Estimates from a network trained on simulations:

ZnCoGe2O6 (P-1); ML-DFT (r2SCAN); compression modulus: 122 GPa
film of Ba₃SnO(100) on aluminum fluoride (0001); ML-r²SCAN+rVV10 with HSE06 band edges (remark: this method failed a lab check); n-type SBH: 1.84 eV
Co₃GaGe₂Sc₃ (001) (P2/m); ML-DFT (r2SCAN); surface energy σ: 1.64 J m-2
Li3CaCuTe3 (R3m); ML-r²SCAN+rVV10; compression modulus: 37.9 GPa
Sn-Hf-In-O glass (cation ratio Sn:Hf:In = 65:30:5); ML-r²SCAN+rVV10 (remark: a learned potential made the glass); density ρ: 7.43 g cm⁻³
Ni₂In₃/gallium antimonide (110) interface; ML-r²SCAN with HSE06 band edges (remark: this method failed a lab check); n-type SBH: 0.40 eV
ordered Rb₀.₅Na₀.₅ZnP (P-3m1), Rb vacancy (VRb); ML-DD-RSH-CAM (remark: further charges may be stable); (+/0) level relative to the valence band maximum: 0.01 eV
In₀.₁₂₅Al₀.₈₇₅N/In₀.₃₁₂₅Al₀.₆₈₇₅N heterojunction, (0001) orientation, at the in-plane lattice constant of Cd₀.₀₆₂₅Zn₀.₉₃₇₅O; ML-HSE06 with spin–orbit coupling (remark: this method failed a lab check); CBO (In₀.₃₁₂₅Al₀.₆₈₇₅N − In₀.₁₂₅Al₀.₈₇₅N): -0.76 eV
ScPdSb(100) on a KHgF₃(100) substrate; ML-r²SCAN+rVV10 with HSE06 band edges; VBO (ScPdSb − KHgF₃): 2.42 eV
lanthanum tristannide (100) covered by Ba₄Ta₂O₉(10-12); ML-r²SCAN+rVV10 (remark: this method failed a lab check); W_sep: 0.90 J m-2
hexagonal boron nitride (0001) on a Cu₂HgSiTe₄(001) substrate; ML-r²SCAN+rVV10 with HSE06 band edges; VBO (BN − Cu₂HgSiTe₄): -2.32 eV
Ca₂HfSe₄ (Pnma), Se on the Hf site (SeHf); ML-hybrid DFT (HSE06) (remark: further charges may be stable); (0/−) level relative to the valence band maximum: 1.66 eV
film of manganese bismuth (10-11) on tetragonal barium titanate (110); ML-r²SCAN+rVV10 with HSE06 band edges (remark: this method failed a lab check); n-type SBH: -0.01 eV
Hf-Al-Zr-Sc-O glass (cation ratio Hf:Al:Zr:Sc = 42:28:21:9); ML-r²SCAN+rVV10 (remark: a learned potential made the glass); formation energy per atom: -3.60 eV per atom
La3CTe2 (C2/c), (10-1) surface; ML-DFT (PBEsol); work function: 2.91 eV
La₃Si₅ (P-62m); ML-DFT (r2SCAN); plasma frequency: 2.69 eV